Estimated by a model fitted to DFT

When orthorhombic osmium diphosphide (010) on a rhombohedral Sr3P2O8(01-15) substrate is calculated with estimated r²SCAN+rVV10, the work of separation is 0.7 J/m².